Crystal & Space group & Method & Transverse contraction ratio \\
\hline
triclinic Ca3Mg2ZrIn6Ag4 & P1, No. 1 & ML-DFT (r2SCAN) & 0.31 \\